Within an ML model of a dielectric-dependent hybrid+SOC, the interface of LaAlO3 with PbTi0.25Ge0.75O3, strained to LaScO3 (001) (remark: this method failed a lab check) is found to have a hole barrier from the first layer into the second of -0.82 eV.

the interface of β-Ga2O3 with β-Al1.25In0.5Ga0.25O3, strained to β-Al0.75In0.25GaO3 (010) was studied in an ML model of a dielectric-dependent hybrid+SOC (remark: this method failed a lab check), where its hole barrier from the first layer into the second equals 0.14 eV.

Within an ML model of a dielectric-dependent hybrid+SOC, the interface of YScO3 with NaNbO3, strained to KTa0.5Nb0.5O3 (001) (remark: this method failed a lab check) is found to have a hole barrier from the first layer into the second of -0.13 eV.

the interface of β-Al1.25In0.25Ga0.5O3 with β-Al1.25Ga0.75O3, strained to β-Al0.25Ga1.75O3 (010) was studied in an ML model of a dielectric-dependent hybrid+SOC (remark: this method failed a lab check), where its hole barrier from the first layer into the second equals -0.08 eV.

the interface of β-Al1.25In0.5Ga0.25O3 with β-Al1.25Ga0.75O3, strained to β-Al1.25In0.5Ga0.25O3 (−201) was studied in an ML model of a dielectric-dependent hybrid+SOC (remark: this method failed a lab check), where its hole barrier from the first layer into the second equals 0.32 eV.

Within an ML model of a dielectric-dependent hybrid+SOC, the interface of PbHfO3 with SrZr0.25Ti0.75O3, strained to YLuO3 (001) (remark: this method failed a lab check) is found to have a hole barrier from the first layer into the second of 0.69 eV.

Within an ML model of a dielectric-dependent hybrid+SOC, the interface of β-Al1.25In0.5Ga0.25O3 with β-Al1.5In0.25Ga0.25O3, strained to β-Al1.25Ga0.75O3 (010) (remark: this method failed a lab check) is found to have a hole barrier from the first layer into the second of 0.12 eV.

Within an ML model of a dielectric-dependent hybrid+SOC, the interface of β-AlIn0.25Ga0.75O3 with β-Al0.25In0.25Ga1.5O3, strained to β-Al1.5Ga0.5O3 (−201) (remark: this method failed a lab check) is found to have a hole barrier from the first layer into the second of -0.18 eV.

Within an ML model of a dielectric-dependent hybrid+SOC, the interface of BiGaO3 with PbHfO3, strained to BaHf0.75Ge0.25O3 (001) (remark: this method failed a lab check) is found to have a hole barrier from the first layer into the second of 0.02 eV.

Within an ML model of a dielectric-dependent hybrid+SOC, the interface of NaSbO3 with CaHf0.75Ti0.25O3, strained to Ba0.5Ca0.5HfO3 (001) (remark: this method failed a lab check) is found to have a hole barrier from the first layer into the second of -0.18 eV.

KNbO3/BaSnO3 on AgNbO3(001) was studied in an ML model of a dielectric-dependent hybrid+SOC (remark: this method failed a lab check), where its hole barrier from the first layer into the second equals 0.48 eV.

Within an ML model of a dielectric-dependent hybrid+SOC, the interface of NaNbO3 with LaYO3, strained to GdScO3 (001) (remark: this method failed a lab check) is found to have a hole barrier from the first layer into the second of 0.06 eV.

the interface of SrGeO3 with Ba0.5Pb0.5TiO3, strained to Sr0.5Ca0.5ZrO3 (001) was studied in an ML model of a dielectric-dependent hybrid+SOC (remark: this method failed a lab check), where its hole barrier from the first layer into the second equals -0.56 eV.

Within an ML model of a dielectric-dependent hybrid+SOC, the interface of β-Al1.25In0.5Ga0.25O3 with β-Al0.5In0.5GaO3, strained to β-In0.25Ga1.75O3 (010) (remark: this method failed a lab check) is found to have a hole barrier from the first layer into the second of -0.33 eV.

PbTi0.25Ge0.75O3/Ba0.5Sr0.5TiO3 on SrTiO3(001) was studied in an ML model of a dielectric-dependent hybrid+SOC (remark: this method failed a lab check), where its hole barrier from the first layer into the second equals 0.63 eV.

the interface of β-Al0.5In0.25Ga1.25O3 with β-AlGaO3, strained to β-Al0.5In0.25Ga1.25O3 (010) was studied in an ML model of a dielectric-dependent hybrid+SOC (remark: this method failed a lab check), where its hole barrier from the first layer into the second equals 0.10 eV.